Approximate values: calculated results with some random noise added.

With the approximate HSE06 functional, the metastable transition level above valence band (+1/0) for S on As's site next to Se on As's site in zinc-blende GaAs (F-43m) (remark: the host may rearrange around S_As–Se_As(0)) works out to about 0.9 eV.
The approximate r2SCAN result for the segregation energy (from the interior of In0.5Ga0.5P) of Mg incorporated on Ga or In sites at the In$_{0.5}$Ga$_{0.5}$P/GaAs(001) heterojunction interface (at a coverage of 1.56 × 10¹⁴ atoms cm⁻²) is -0.1 eV.
For the binding energy (positive if they attract) (Fermi level at mid-gap) for Be on Ga's site next to a vacancy of N in wurtzite GaN (P63mc), the approximate HSE06 value is 1.36 eV.
With exchange and correlation described by approximate HSE06, the binding energy (positive if they attract) (Fermi level at mid-gap) for Si on Ga's site next to a vacancy of P in zinc-blende GaP (F-43m) (remark: Si_Ga–v_P can rearrange into a lower defect; v_P can rearrange into a lower defect) is about 0.57 eV.
The transition level below conduction band (+2/+1) for a complex of oxygen substituting for carbon and arsenic substituting for silicon in 4H-SiC, according to approximate HSE06, is about 2.94 eV.
Approximate r2SCAN transition level above valence band (0/-1) for a complex of manganese substituting for gallium and cadmium substituting for gallium in GaN: 0.87 eV.
Checked the approximate r2SCAN+rVV10 with HSE06 band edges conduction offset (film less substrate) for the Lu$_{2}$O$_{3}$(110)/InGaP$_{2}$(112) [zincblende (110)] interface and got 1.60 eV.
The upper bound on the migration barrier (in all three dimensions) for diffusion of interstitial fluorine in rutile TiO$_{2}$ (No. 136, singly positive) (remark: At the highest saddle the closed shell isn't the lowest electronic state), according to approximate r2SCAN, is 2.81 eV.
Applied to largely disordered RuTl deposited on a-Al$_{2}$O$_{3}$, with 7 O/nm² at the interface (remark: a learned potential made the glass), approximate r2SCAN gives the unrelaxed work of separation as about 1.62 J/m².
Approximate HSE06 | diffusion of interstitial indium in rutile TiO$_{2}$ (No. 136, triply positive) (remark: In r2SCAN a form with the displaced host atom further from the guest, or the host further rearranged, lies up to 0.5 eV below the lowest compact form) | migration barrier (in all three dimensions) | 0.8 eV
The approximate r2SCAN number for the energy relative to the main interface site (in place of Ge, in the first atomic layer of Si0.25Ge0.75) of substitutional Pb on Ge or Si sites at the Ge/Si$_{0.25}$Ge$_{0.75}$(001) interface (at a coverage of 1.59 × 10¹⁴ atoms cm⁻²) (remark: the alloy is an ordered stand-in) is about 0.01 eV.
The table lists the approximate r2SCAN+rVV10 with HSE06 band edges conduction offset (film less substrate) for the hexagonal MoS$_{2}$(0001)/AlAs(110) interface as about -1.0 eV.
